# Surrogate-model predictions for materials that may not exist (not calculations)

With ML-HSE06 + SOC, we obtain for the GaAs0.0625Sb0.9375/In0.4375Ga0.5625As heterojunction on a (001) InP substrate (remark: this method failed a lab check) a hole barrier from the first layer into the second of 0.77 eV.
Calculations on the In0.75Ga0.25As/In0.125Al0.625Ga0.25As0.375Sb0.625 heterojunction on a (110) InAs substrate with ML-HSE06 + SOC (remark: this method failed a lab check) yield a hole barrier from the first layer into the second of -0.17 eV.